1. YbIn2Rh3 (R-3m), (0001) surface: an ML model of the study of adsorption in HSE06 (starting from r2SCAN's structures) E$_{ad}$ of F using HSE06 -0.79 eV
2. Mn$_{3}$Fe$_{4}$HgF$_{24}$ (P$\bar{4}$), (111) face: ML-r2SCAN+U E$_{vac}$ − E$_{VBM}$ 8.56 eV
3. SiNCl (P3m1): ML-r²SCAN E$_{form}$ -1.24 eV/atom
4. gallium nitride (000$\bar{1}$) covered by SrVO$_{3}$: ML-r2SCAN with HSE06 band edges (remark: this method failed a lab check) Schottky barrier Φ$_{n}$ 2.44 eV
5. melt-quenched amorphous As$_{10}$Te$_{90}$: an ML model of a learned potential ρ$_{mass}$ 5.80 g/cm^3
6. Tc$_{2}$CNF$_{2}$ (P$\bar{6}$m2): ML-r²SCAN E$_{form}$ -1.02 eV/atom
7. MgZnSe$_{2}$ (I4/m): ML-r2SCAN+rVV10 isotropic average of the lattice thermal conductivity tensor at 300 K without isotopic disorder (phonon Boltzmann equation, r2SCAN meta-GGA) 3.4 W/m-K
8. Ga$_{0.0625}$Al$_{0.9375}$Sb–gallium antimonide heterointerface, pseudomorphic on AlP$_{0.1875}$Sb$_{0.8125}$(001): ML-HSE06 with spin–orbit coupling (remark: this method failed a lab check) valence band discontinuity ΔE$_{v}$ (positive if higher in the first layer) -0.43 eV
9. film of chalcopyrite magnesium germanium arsenide (110) on tetragonal copper indium diselenide (110), coincidence cell 2: ML-r2SCAN+rVV10 with HSE06 band edges valence band discontinuity ΔE$_{v}$ (positive if higher in the film) 0.11 eV
10. Ni$_{6}$RhF$_{12}$ (R$\bar{3}$): ML-r²SCAN shear modulus of elasticity 37.4 GPa
11. amorphous Cu64Ti28Zr8 oxide: ML-r²SCAN (remark: a learned potential made the glass) static dielectric constant 20.0
12. Mg$_{3}$Al$_{4}$Zn$_{3}$O$_{12}$ (Pbcm), zinc vacancy defect, in the growth that favours it most: ML-r2SCAN with HSE06 band edges (remark: further charges may be stable) formation energy for E$_{F}$ in the middle of the band gap 1.59 eV
13. LaPdYAg (R3m): ML-r²SCAN E$_{form}$ -0.52 eV/atom
14. melt-quenched amorphous Si$_{0.58}$Ge$_{0.42}$O$_{1.69}$N$_{0.21}$: ML-r2SCAN with HSE06's shift (remark: a learned potential made the glass; this method failed a lab check) estimated optical gap E$_{opt}$ from Tauc extrapolation 4.93 eV
15. In$_{0.5625}$Ga$_{0.4375}$As$_{0.875}$P$_{0.125}$–Al$_{0.375}$In$_{0.625}$As heterointerface, pseudomorphic on InP(001): ML-HSE06 with spin–orbit coupling (remark: this method failed a lab check) conduction band discontinuity ΔE$_{c}$ (positive if higher in the second layer) 0.32 eV
16. SrVMoO6 (Cc): ML-r2SCAN+U hole effective mass 10.8 mₑ